Neural-network predictions for possibly hypothetical materials (not first-principles results)

* triclinic ordered GeSe₀.₈₇₅S₀.₁₂₅ [P1̄, triclinic], N on the S site (N(S)), at the defect's most favorable μ limit: ML-r²SCAN+rVV10 with HSE06 band edges (remark: further charges may be stable) formation energy for EF in the middle of the band gap 1.7 eV
* monoclinic NbVO₅ (niobium vanadium oxide) [P2₁/c, monoclinic], Al on the Nb site (Al(Nb)), at the defect's most favorable μ limit: ML-r²SCAN with HSE06 band edges (remark: further charges may be stable) formation energy for EF in the middle of the band gap 1.9 eV